Surrogate-model predictions

Formula; Case; Theory; Binding energy associated with Ta_Hf(-4) + Ti_Hf(-2) → Ta_Hf–Ti_Hf(-6) [eV]
polar orthorhombic HfO2; Ta_Hf-Ti_Hf pair; ML-estimated HSE06; -0.87